{"compound": "U15Ni16Sn14Sb2", "space_group": "I-42m", "method": "ML-r²SCAN", "E [GPa]": 125}
{"compound": "Cu24VSr2Ba4Si6", "space_group": "R3m, rhombohedral", "method": "ML-r²SCAN", "E [GPa]": 88}